Rough figures, taken from calculations and perturbed at random.

According to approximate r2SCAN+rVV10 with HSE06 band edges, the barrier height for holes going from the bottom layer to the top layer for the 2D heterostructure ZrS3/InSe (remark: this method failed a lab check: barrier for holes) equals about -0.18 eV.
System: BiTeCl on SnS2 (remark: this method failed a lab check: barrier for holes); functional: approximate r2SCAN+rVV10 with HSE06 band edges; barrier height for holes going from the bottom layer to the top layer: -0.69 eV.
With approximate r2SCAN+rVV10 with HSE06 band edges, the barrier height for holes going from the bottom layer to the top layer for HfNBr on MoS2 (remark: this method failed a lab check: barrier for holes) is 0.6 eV.
Approximate r2SCAN+rVV10 with HSE06 band edges predicts the barrier height for holes going from the bottom layer to the top layer for MoTe2 on ZrSe3 (remark: this method failed a lab check: barrier for holes) to be -0.8 eV.
Approximate r2SCAN+rVV10 with HSE06 band edges barrier height for holes going from the bottom layer to the top layer for the 2D heterostructure Mo0.5W0.5Te2/MoS2 (remark: this method failed a lab check: barrier for holes): -1.3 eV.
Note that the approximate r2SCAN+rVV10 with HSE06 band edges barrier height for holes going from the bottom layer to the top layer for the 2D heterostructure WTe2/WSTe (remark: this method failed a lab check: barrier for holes) is -0.07 eV.
Checked the approximate r2SCAN+rVV10 with HSE06 band edges barrier height for holes going from the bottom layer to the top layer for the 2D heterostructure GeS/InSe (remark: this method failed a lab check: barrier for holes) and got -0.79 eV.
For reference, the approximate r2SCAN+rVV10 with HSE06 band edges barrier height for holes going from the bottom layer to the top layer for Sb2Te2Se on SiH (remark: this method failed a lab check: barrier for holes) is -0.1 eV.
Modelling the 2D heterostructure InSe/PbBi2Te4 (remark: this method failed a lab check: barrier for holes) with approximate r2SCAN+rVV10 with HSE06 band edges, one finds that the barrier height for holes going from the bottom layer to the top layer is 0.71 eV.
For a system consisting of WSTe on MoSSe (remark: this method failed a lab check: barrier for holes), the approximate r2SCAN+rVV10 with HSE06 band edges barrier height for holes going from the bottom layer to the top layer is about -0.91 eV.
What does approximate r2SCAN+rVV10 with HSE06 band edges give for the barrier height for holes going from the bottom layer to the top layer of PbI2 on PtO2 (remark: this method failed a lab check: barrier for holes)? about -0.7 eV.
